Estimated by a model fitted to DFT

With ML-estimated HSE06, we obtain for a Be–Ga defect pair (Be_Ga–Ga_i) in gallium mononitride a binding energy (positive if they attract) (between neutral defects) of 5.09 eV.
Calculations on an In–Mg defect pair (In_Si–Mg_Si) in beta-trisilicon tetranitride with ML-predicted HSE06 yield a binding energy (positive if they attract) (In_Si(+1) + Mg_Si(0) → In_Si–Mg_Si(+1)) of 0.86 eV.
Calculations on an As–C defect pair (As_N–C_i) in aluminium nitride with surrogate HSE06 yield a binding energy (positive if they attract) (As_N(0) + C_i(+1) → As_N–C_i(+1)) of 0.9 eV.
Calculations on a Ga–Ta defect pair (Ga_O–Ta_Zn) in zinc monoxide with estimated HSE06 yield a binding energy (positive if they attract) (Ga_O(+1) + Ta_Zn(+3) → Ga_O–Ta_Zn(+4)) of -0.58 eV.
With ML-HSE06, we obtain for a Cl–Cr defect pair (Cl_O–Cr_i) in beta-gallium sesquioxide a binding energy (positive if they attract) (Cl_O(+1) + Cr_i(+1) → Cl_O–Cr_i(+2)) of -0.51 eV.
With estimated HSE06, we obtain for a F–Ni defect pair (F_i–Ni_i) in monoclinic zirconium(IV) oxide (space group P2_1/c, no. 14) a binding energy (positive if they attract) (F_i(-1) + Ni_i(+2) → F_i–Ni_i(+1)) of 0.77 eV.
Calculations on an Ag–Pd defect pair (Ag_Si–Pd_Si) in elemental silicon with estimated HSE06 yield a binding energy (positive if they attract) (Ag_Si(0) + Pd_Si(+1) → Ag_Si–Pd_Si(+1)) of 1.55 eV.
Calculations on a Na–N defect pair (Na_Hf–N_i) in monoclinic hafnium(IV) oxide with ML-estimated HSE06 yield a binding energy (positive if they attract) (Na_Hf(-3) + N_i(+2) → Na_Hf–N_i(-1)) of 2.66 eV.
Calculations on an In–Zn defect pair (In_Si–Zn_C) in 4H-carborundum (space group P6_3mc, no. 186) with ML-predicted HSE06 yield a binding energy (positive if they attract) (Fermi level at mid-gap) of 0.11 eV.
Calculations on an As–Cl defect pair (As_C–Cl_C) in cubic diamond (carbon) with ML-HSE06 yield a binding energy (positive if they attract) (As_C(+1) + Cl_C(+1) → As_C–Cl_C(+2)) of -0.67 eV.
With surrogate HSE06, we obtain for a Be–Sr defect pair (Be_La–Sr_La) in hexagonal lanthanum sesquioxide a binding energy (positive if they attract) (Fermi level at mid-gap) of 0.05 eV.
Calculations on a Cl–Hf defect pair (Cl_O–Hf_Y) in cubic yttrium sesquioxide (space group Ia-3, no. 206) with ML-HSE06 yield a binding energy (positive if they attract) (Fermi level at mid-gap) of -0.09 eV.
With ML-predicted HSE06, we obtain for Al on Ge's site next to interstitial Cl in diamond-cubic Ge (space group Fd-3m) a binding energy (positive if they attract) (Fermi level at mid-gap) of 0.9 eV.
Calculations on an Al–Ni defect pair (Al_Si–Ni_i) in zinc-blende GeSi (an ordered alloy) with estimated HSE06 yield a binding energy (positive if they attract) (Al_Si(-1) + Ni_i(0) → Al_Si–Ni_i(-1)) of 0.16 eV.
With surrogate HSE06, we obtain for B on Hf's site next to Ba on Hf's site in HfSiO4 (space group I41/amd) a binding energy (positive if they attract) (between neutral defects) of 2 eV.
Calculations on a Ge–Sn defect pair (Ge_Al–Sn_Al) in alpha-aluminum(III) oxide with ML-HSE06 yield a binding energy (positive if they attract) (Ge_Al(-1) + Sn_Al(-1) → Ge_Al–Sn_Al(-2)) of 0.09 eV.
Calculations on a Mo–H defect pair (Mo_In–H_i) in bixbyite diindium trioxide (space group Ia-3, no. 206) with ML-predicted HSE06 yield a binding energy (positive if they attract) (between neutral defects) of -0.28 eV.
With estimated HSE06, we obtain for a Ti–Zn defect pair (Ti_Si–Zn_Si) in zircon-type ZrSiO4 a binding energy (positive if they attract) (between neutral defects) of 0.32 eV.
Calculations on a S–Li defect pair (S_N–Li_i) in boron nitride (space group F-43m, no. 216) with ML-estimated HSE06 yield a binding energy (positive if they attract) (between neutral defects) of 2.04 eV.
With ML-estimated HSE06, we obtain for a Ca–Sr defect pair (Ca_In–Sr_In) in indium monophosphide a binding energy (positive if they attract) (Fermi level at the conduction band's bottom) of -0.33 eV.
With surrogate HSE06, we obtain for a Ga–H defect pair (Ga_Si–H_i) in low quartz (silicon(IV) oxide) a binding energy (positive if they attract) (Ga_Si(0) + H_i(+1) → Ga_Si–H_i(+1)) of 0.66 eV.
With surrogate HSE06, we obtain for La on Zr's site next to interstitial Cu in HfZrO4 (space group Pc) (an ordered alloy) a binding energy (positive if they attract) (Fermi level at mid-gap) of 0.33 eV.
With ML-HSE06, we obtain for In on Mo's site next to Zn on Mo's site in 2H-MoS2 (space group P63/mmc) a binding energy (positive if they attract) (In_Mo(-1) + Zn_Mo(0) → In_Mo–Zn_Mo(-1)) of 0.46 eV.
Calculations on a Li–Cu defect pair (Li_Zn–Cu_i) in zinc telluride with surrogate HSE06 yield a binding energy (positive if they attract) (Fermi level at the conduction band's bottom) of 0.02 eV.
Calculations on F on O's site next to interstitial Be in rutile TiO2 (space group P42/mnm) with ML-HSE06 yield a binding energy (positive if they attract) (F_O(0) + Be_i(+1) → F_O–Be_i(+1)) of 0.02 eV.
With ML-estimated HSE06, we obtain for a C–F defect pair (C_W–F_S) in 2H-tungsten(IV) sulfide a binding energy (positive if they attract) (C_W(-1) + F_S(0) → C_W–F_S(-1)) of 1.58 eV.
Calculations on a Sn–vacancy defect pair (Sn_Al–V_Al) in aluminium arsenide with ML-HSE06 yield a binding energy (positive if they attract) (Sn_Al(+1) + v_Al(-2) → Sn_Al–v_Al(-1)) of 0.86 eV.
With ML-estimated HSE06, we obtain for Li on Ga's site next to Si on As's site in zinc-blende GaAs (space group F-43m) a binding energy (positive if they attract) (Li_Ga(-2) + Si_As(-1) → Li_Ga–Si_As(-3)) of -1.1 eV.
With ML-predicted HSE06, we obtain for I on O's site next to interstitial F in rutile SnO2 (space group P42/mnm) a binding energy (positive if they attract) (I_O(+2) + F_i(0) → I_O–F_i(+2)) of 1.45 eV.
With ML-estimated HSE06, we obtain for a Be–F defect pair (Be_W–F_Se) in 2H-tungsten(IV) selenide a binding energy (positive if they attract) (Be_W(-2) + F_Se(+1) → Be_W–F_Se(-1)) of 1.8 eV.
Calculations on a Ni–vacancy defect pair (Ni_Ge–V_Ge) in rutile germanium(IV) oxide (space group P4_2/mnm, no. 136) with estimated HSE06 yield a binding energy (positive if they attract) (Fermi level at mid-gap) of 0.76 eV.
Calculations on a Ga–Ge defect pair (Ga_Cd–Ge_Cd) in cadmium(II) telluride with estimated HSE06 yield a binding energy (positive if they attract) (Ga_Cd(+1) + Ge_Cd(0) → Ga_Cd–Ge_Cd(+1)) of 0.17 eV.